Machine-learning estimates, not calculations

With estimated HSE, we obtain for Y on C's site next to interstitial F in 4H-SiC in P63mc (remark: shallow levels aren't counted) a transition level above valence band (0/-1) of 1.94 eV.
With estimated HSE, we obtain for a Sr dopant on a Ga site next to a B dopant on a Ga site in gallium nitride (GaN) a binding energy (positive if they attract) (B_Ga(0) + Sr_Ga(+1) → B_Ga–Sr_Ga(+1)) of 1.07 eV.
Calculations on Fe at an interstitial site next to an In dopant on a Hf site in ferroelectric orthorhombic hafnium oxide with ML-estimated HSE yield a binding energy (positive if they attract) (In_Hf(-1) + Fe_i(+4) → In_Hf–Fe_i(+3)) of 1.14 eV.
With ML-HSE, we obtain for a Pd dopant on a Ge site next to a P dopant on a Si site in zinc-blende Si0.5Ge0.5 in #216 (an ordered alloy) a binding energy (positive if they attract) (P_Si(+1) + Pd_Ge(0) → P_Si–Pd_Ge(+1)) of 0.43 eV.
Calculations on a Sn dopant on an In site next to a S dopant on an O site in bixbyite indium oxide in #206 with surrogate HSE yield a binding energy (positive if they attract) (S_O(0) + Sn_In(+1) → S_O–Sn_In(+1)) of -0.02 eV.
With surrogate HSE, we obtain for H at an interstitial site next to a vacancy on the O sublattice in low quartz (silica) (remark: shallow levels aren't counted) a transition level above valence band (0/-1) of 5.58 eV.
With surrogate HSE, we obtain for Ni at an interstitial site next to a vacancy on the As sublattice in gallium arsenide (GaAs) (remark: shallow levels aren't counted) a transition level above valence band (+1/0) of 0.69 eV.
With ML-predicted HSE, we obtain for Ga on O's site next to Nb on La's site in rhombohedral LaAlO3 in R-3c a binding energy (positive if they attract) (Ga_O(-2) + Nb_La(-1) → Ga_O–Nb_La(-3)) of 1.24 eV.
With ML-estimated r²SCAN, we obtain for migration of the As interstitial in gallium phosphide (GaP) (q=+1) a migration barrier of 0.72 eV.
Calculations on a Nb dopant on a Zr site next to a Ba dopant on a Zr site in monoclinic zirconia in #14 with ML-HSE yield a binding energy (positive if they attract) (Ba_Zr(-2) + Nb_Zr(+1) → Ba_Zr–Nb_Zr(-1)) of 0.64 eV.
With ML-HSE, we obtain for Li at an interstitial site next to a F dopant on an O site in sinoite (disilicon dinitride oxide) a binding energy (positive if they attract) (between neutral defects) of 4.1 eV.
Calculations on C at an interstitial site next to a Zr dopant on an Al site in sapphire (alumina) with estimated HSE yield a binding energy (positive if they attract) (Zr_Al(+1) + C_i(+4) → Zr_Al–C_i(+5)) of -1.64 eV.
Calculations on Ta migration by the interstitial mechanism in BeO in P63mc (wurtzite, charge +5) with ML-estimated r²SCAN yield a migration barrier of 3.41 eV.
Calculations on vanadium at an interstitial site next to Co at an interstitial site in argutite (germanium dioxide) with ML-HSE yield a binding energy (positive if they attract) (Co_i(+1) + vanadium_i(0) → Co_i–vanadium_i(+1)) of 0.86 eV.
With estimated HSE, we obtain for Ni at an interstitial site next to a F dopant on a Sb site in gallium antimonide (GaSb) (remark: shallow levels aren't counted) a transition level above valence band (0/-2) of 0.59 eV.
With ML-estimated r²SCAN, we obtain for migration of the Lu interstitial in aluminum nitride (AlN) (q=+1) a migration barrier of 1.63 eV.
With estimated HSE, we obtain for a Ga interstitial next to a Mn dopant on a Ga site in monoclinic gallium oxide a binding energy (positive if they attract) (between neutral defects) of 2.5 eV.
With ML-HSE, we obtain for Cu at an interstitial site next to an In dopant on a Zn site in zinc oxide (ZnO) a binding energy (positive if they attract) (In_Zn(+1) + Cu_i(+2) → In_Zn–Cu_i(+3)) of -1.1 eV.
With ML-predicted HSE, we obtain for a vacancy on the O sublattice next to a B dopant on a Sn site in rutile tin dioxide (remark: shallow levels aren't counted) a transition level above valence band (+2/+1) of 0.29 eV.
With ML-estimated HSE, we obtain for Ni at an interstitial site next to C at an interstitial site in silicon (Si) (remark: shallow levels aren't counted) a transition level above valence band (+1/0) of 0.18 eV.
Calculations on vacancy-mediated Cl diffusion on the O sublattice in magnesium oxide (MgO) (q=+3) with ML-predicted r²SCAN yield a migration barrier of 2.27 eV.
With ML-predicted HSE, we obtain for N on Ge's site next to interstitial Na in diamond-cubic Ge in Fd-3m a binding energy (positive if they attract) (between neutral defects) of 1.28 eV.
With ML-estimated HSE, we obtain for H at an interstitial site next to Co at an interstitial site in cubic yttrium oxide (remark: shallow levels aren't counted) a transition level above valence band (+4/+3) of 0.52 eV.
With surrogate HSE, we obtain for an Y dopant on a Zr site next to a Sr dopant on a Zr site in zircon-type ZrSiO4 a binding energy (positive if they attract) (Sr_Zr(+1) + Y_Zr(0) → Sr_Zr–Y_Zr(+1)) of 0.3 eV.
Calculations on migration of the Ti interstitial in cadmium telluride (CdTe) (q=+1) with ML-predicted r²SCAN yield a migration barrier of 1.02 eV.
Calculations on Li on Zn's site next to Sc on Zn's site in InGaZnO4 in P2/m (an ordered alloy) with ML-HSE yield a binding energy (positive if they attract) (between neutral defects) of 2.88 eV.
Calculations on a vacancy on the O sublattice next to a W dopant on a La site in hexagonal lanthanum oxide in #164 with surrogate HSE yield a binding energy (positive if they attract) (between neutral defects) of 0.74 eV.
With estimated HSE, we obtain for Sr on Zn's site next to a vacancy of Zn in zinc-blende ZnS in F-43m a binding energy (positive if they attract) (Fermi level at the valence band's top) of 0.75 eV.
Calculations on a Na dopant on a B site next to a Ba dopant on a B site in h-boron nitride with ML-estimated HSE (remark: shallow levels aren't counted) yield a transition level above valence band (+1/0) of 1.7 eV.
With ML-HSE, we obtain for Y at a substitutional site next to S at a substitutional site in carbon (C) in #227 a binding energy (positive if they attract) (S_C(+1) + Y_C(-1) → S_C–Y_C(0)) of 2.27 eV.
Calculations on Te migration by the interstitial mechanism in HfSiO4 in I41/amd (zircon-type, charge -2) with ML-estimated r²SCAN yield a migration barrier of 0.66 eV.
Calculations on a Zn dopant on a Si site next to a Lu dopant on a Si site in β-silicon nitride in #176 with ML-estimated HSE yield a binding energy (positive if they attract) (Lu_Si(+1) + Zn_Si(0) → Lu_Si–Zn_Si(+1)) of 1.03 eV.